* amorphous Si₀.₆₂Al₀.₃₈O₀.₆₅₆N₀.₇₇: ML-r2SCAN+rVV10 (remark: a learned potential made the glass) Young's modulus 184 GPa
* Pb₆₃Co₃₇ glass (at.%): ML-DFT (r2SCAN) (remark: a learned potential made the glass; the modulus is about 15% above a fully relaxed glass's) Young's modulus 37 GPa